Properties predicted by machine learning (not simulated directly).

scandium trialuminide (100) [Pm-3m]/calcium oxide (100) [Fm-3m] Schottky contact | ML-r2SCAN+rVV10 with HSE06 band edges (remark: this method failed a lab check) | n-type barrier height: 1.30 eV
dinickel silicide (001) [Pnma]/Cu2SiS3(010) [Cc] Schottky contact | ML-r2SCAN+rVV10 with HSE06 band edges (remark: this method failed a lab check) | n-type barrier height: 1.60 eV
palladium(111) [Fm-3m]/zinc metasilicate (010) [C2/c] Schottky contact | ML-r2SCAN+rVV10 with HSE06 band edges (remark: this method failed a lab check) | n-type barrier height: 2.40 eV
zirconium(10-11) [P6_3/mmc]/strontium indate (100) [Pnma] Schottky contact | ML-r2SCAN+rVV10 with HSE06 band edges (remark: this method failed a lab check) | n-type barrier height: -0.34 eV